Estimates, from a fitted model

Columns: ML-estimated dielectric constant ε_∞; ML-estimated Debye temperature [K]; ML-estimated volume per atom [Å³ per atom]; ML-estimated fundamental gap [electron-volts]
bismuth yttrium vanadium oxide Bi0.09Y0.91VO4: 4.06 449 13.48 3.44
calcium erbium gallium oxide CaEr2Ga4O10: 3.54 476 11.93 4.98
HfSe1.9S0.1: 8.6 195 24.8 1.20
gold iodide AuI3 (P6_322): 10.9 105 37.4 0.95
Ag2MoO3S: 5.0 189 16.49 2.60
iron magnesium cobalt oxide FeMg2CoO5: 4.31 577 10.36 1.75
sodium dysprosium holmium sulfide NaDyHo6S11: 6.1 274 22.4 2.47
Cu2Ca(PO4)2: 3.02 467 11.81 2.85
CaAl2B2O7: 2.33 549 12.84 6.81
NiSb2S4: 10.2 219 21.6 0.99
holmium iron aluminum oxide HoFe0.5Al0.5O3: 4.33 514 10.86 2.58
SnAs2S6: 7.0 209 23.7 2.08
K3GdBrF9: 2.10 235 16.99 5.10
hafnium yttrium oxide Hf0.9Y0.1O1.9: 4.39 456 11.62 5.79
FeBi0.04Sb1.96Te4: 27.0 160 28.9 0.16
CuNiN1.6As0.4: 11.4 405 11.08 0.97